Estimates, from a fitted model

For each compound: ML-estimated energy of formation [eV/atom]; ML-estimated heat conductivity [W/(m K)]; ML-estimated α_L [10⁻⁶ K⁻¹]; ML-estimated characteristic Debye temperature [kelvin]
CdK4I6, -1.45 0.46 37.6 120
Ti5F7, -2.83 3.4 13.8 440
CuP0.1As0.9O5.5H4 [P-1, no. 2], -1.16 2.6 13.4 390
ScNa3O3, -2.45 4.2 19.8 510
In0.94B0.06N, -0.11 27 4.7 400
CrPr2O6, -2.95 2.6 10.1 350
Zn0.88Ca0.12O [P63mc, no. 186], -1.96 7.0 5.3 400
PdNa2F6, -2.23 2.1 28.5 300
Au2N6, 0.81 4.6 27.0 160
strontium scandate (SrSc2O4), -3.73 4.5 10.4 580
ScSI, -1.86 3.0 17.5 210
PdAl3, -0.52 43 14.6 430
CrTi2O6 [C2/m, no. 12], -2.92 4.4 8.4 630
lutetium monoxide (LuO), -3.09 26 11.4 350
Sn4B4Pt5, -0.29 22 9.4 260
BH2Br2N, -0.76 1.5 33.0 190
Cd2BN2Cl, -0.63 3.6 10.0 270
NdSe4Sb, -1.02 1.0 12.8 200
AuSbS2, -0.18 1.0 15.8 170
MgAs2, -0.41 4.0 6.3 270
BaH4S3, -0.82 1.8 20.7 220
Pd2Sc, -0.84 33 12.9 290
Rb5Ge2BrF16, -2.63 0.9 35.1 210
Rb2Te5, -0.56 0.73 29.8 140